// P-3c1 Sr5Ir4O15: ML-estimated lattice constant is 0.730 nm